Machine-learning estimates, not calculations

We ran estimated HSE06 on the nearest-neighbour configuration of the Li_i defect and a single Fe interstitial in monoclinic HfO2 (P21/c) (remark: shallow levels aren't counted) and found that its position of the +4/+3 level above the VBM is 1.6 eV.